Task: estimate the ML model of the study of adsorption in HSE06 (starting from r2SCAN's structures) result for the (111) surface plane of cubic RaTh3As4 [Pm-3m].
Answer: E_ads(H) from HSE06 -0.56 eV

Task: estimate the ML model of the study of adsorption in HSE06 (starting from r2SCAN's structures) result for the (31-2) surface of Nb2V3C4 [C2/m].
Answer: E_ads(S) from HSE06 -2.27 eV

Task: estimate the ML model of the study of adsorption in HSE06+D4 (starting from r2SCAN+rVV10's structures) result for the (010) surface plane of orthorhombic K2Te5 [Cmcm].
Answer: ΔE_ads(CO) at the HSE06-D4 level -0.15 eV

Q: What does ML-r2SCAN give for the (021) surface plane of orthorhombic YCo2AlC [Cmcm]?
A: The adsorption energy of NH3 calculated with the r²SCAN functional is -1.17 eV.

Task: estimate the ML-r2SCAN result for the (100) surface plane of orthorhombic Ni2CuB [C222_1].
Answer: E_ad of S using r²SCAN -2.11 eV

Q: What does ML-RPBE give for the (113) surface plane of tetragonal Na6Cu8Si3Sn3Au4 [P4/mmm]?
A: The energy of oxygen adsorption with the revised Perdew–Burke–Ernzerhof (RPBE) functional is -0.60 eV.

Q: What does ML-RPBE give for the (011) surface plane of monoclinic TaCu2In2 [P2]?
A: The energy of hydrogen adsorption with the revised Perdew–Burke–Ernzerhof (RPBE) functional is -0.46 eV.

Q: What does an ML model of the study of adsorption in HSE06+D4 (starting from r2SCAN's structures) give for the (110) surface plane of tetragonal CsMn4F9 [I4_1/a]?
A: The ΔE_ads(CO) at the HSE06-D4 level is -0.40 eV.

Q: What does ML-RPBE give for the (010) surface plane of orthorhombic Pd2SbAs2P [Pca2_1]?
A: The energy of hydrogen adsorption with the revised Perdew–Burke–Ernzerhof (RPBE) functional is -0.09 eV.

Q: What does ML-RPBE give for the (010) surface plane of orthorhombic RuO2 [Pbcn]?
A: The energy of nitrogen adsorption with the revised Perdew–Burke–Ernzerhof (RPBE) functional is 1.17 eV.

Task: estimate the ML-RPBE result for the (010) surface plane of orthorhombic CuSnAsS [Pmn2_1].
Answer: energy of hydrogen adsorption with the revised Perdew–Burke–Ernzerhof (RPBE) functional 0.63 eV

Q: What does ML-r2SCAN give for the (01-11) surface plane of trigonal Ag3In2O4 [P-3m1]?
A: The E_ad of H using r²SCAN is -0.85 eV.

Q: What does ML-r2SCAN give for the (001) surface of ScPd7P2 [I4/mmm]?
A: The adsorption energy of OOH calculated with the r²SCAN functional is 3.33 eV.

Q: What does ML-r2SCAN give for the (2-1-11) surface plane of trigonal NiInGe [P3_212]?
A: The adsorption energy of NH3 calculated with the r²SCAN functional is -0.76 eV.

Task: estimate the ML model of the study of adsorption in HSE06 (starting from r2SCAN's structures) result for the (11-21) surface plane of hexagonal NbSn2 [P6_222].
Answer: E_ads(S) from HSE06 -1.90 eV

Task: estimate the ML model of the study of adsorption in HSE06 (starting from r2SCAN's structures) result for the (10-10) surface of Ba3AsP2 [P-62m].
Answer: E_ads(S) from HSE06 -1.56 eV

Q: What does an ML model of the study of adsorption in HSE06+D4 (starting from r2SCAN's structures) give for the (111) surface of Fe3Ag2Ru15 [Pm-3m]?
A: The adsorption energy of hydrogen from HSE06 with the D4 dispersion correction is -0.86 eV.

Task: estimate the ML model of the study of adsorption in HSE06+D4 (starting from r2SCAN+rVV10's structures) result for the (210) surface plane of tetragonal Mg7Fe9SiAs2P3 [P4/mmm].
Answer: ΔE_ads(NH3) at the HSE06-D4 level -1.15 eV

Q: What does an ML model of the study of adsorption in HSE06+D4 (starting from r2SCAN+rVV10's structures) give for the (40-1) surface plane of monoclinic Cu5Ga [C2/m]?
A: The ΔE_ads(CO) at the HSE06-D4 level is -0.79 eV.

Q: What does ML-r2SCAN give for the (103) surface plane of tetragonal Ba4Nb3O10 [I4/mmm]?
A: The E_ad of S using r²SCAN is -2.91 eV.

Q: What does ML-r2SCAN give for the (011) surface plane of orthorhombic Tl2MgSiTe4 [C222_1]?
A: The adsorption energy of OOH calculated with the r²SCAN functional is 3.37 eV.

Q: What does an ML model of the study of adsorption in HSE06 (starting from r2SCAN's structures) give for the (110) surface plane of monoclinic Sc4NBr3Cl2 [C2/m]?
A: The HSE06 adsorption energy of NH3 is -0.83 eV.

Task: estimate the ML model of the study of adsorption in HSE06 (starting from r2SCAN's structures) result for the (301) surface plane of tetragonal Mn4Pt5 [I4/mmm].
Answer: E_ads(H) from HSE06 -0.64 eV

Task: estimate the ML-r2SCAN result for the (11-1) surface plane of monoclinic Pd4Pt3Cu [C2/m].
Answer: E_ad of H using r²SCAN -0.67 eV

Task: estimate the ML model of the study of adsorption in HSE06+D4 (starting from r2SCAN's structures) result for the (010) surface plane of orthorhombic Ta2WO8 [Pma2].
Answer: ΔE_ads(OH) at the HSE06-D4 level 1.41 eV

Q: What does ML-r2SCAN give for the (201) surface of Mo2PtB2 [P4/mbm]?
A: The E_ad of H using r²SCAN is -0.74 eV.

Q: What does an ML model of the study of adsorption in HSE06+D4 (starting from r2SCAN's structures) give for the (001) surface of HfTa2N [P4/nmm]?
A: The ΔE_ads(OH) at the HSE06-D4 level is -0.98 eV.

Task: estimate the ML-RPBE result for the (001) surface plane of tetragonal Ni3Mg5 [P4/mmm].
Answer: energy of carbon adsorption with the revised Perdew–Burke–Ernzerhof (RPBE) functional 2.99 eV

Task: estimate the ML-RPBE result for the (001) surface plane of monoclinic Pd2GeAsSe2 [P2_1].
Answer: energy of hydrogen adsorption with the revised Perdew–Burke–Ernzerhof (RPBE) functional 0.08 eV

Task: estimate the ML model of the study of adsorption in HSE06+D4 (starting from r2SCAN's structures) result for the (10-1) surface of Hf4NSe5 [Pc].
Answer: ΔE_ads(CO) at the HSE06-D4 level -1.44 eV

Q: What does ML-RPBE give for the (100) surface of NiGeO [P213]?
A: The RPBE-calculated adsorption energy E_ads for CO is -0.67 eV.

Q: What does ML-RPBE give for the (10-10) surface of Mn3Pd [P63/mmc]?
A: The energy of carbon adsorption with the revised Perdew–Burke–Ernzerhof (RPBE) functional is 1.69 eV.